Surrogate-model predictions

ML-HSE06 predicts that Sn substituting for Hf adjacent to N substituting for O in o-HfO$_2$ in Pca2$_1$ has a complex binding energy for (N$_{\mathrm{O}}$-Sn$_{\mathrm{Hf}}$)[+2] from N$_{\mathrm{O}}$[+2] + Sn$_{\mathrm{Hf}}$[0] (positive means attraction) of 0.46 eV.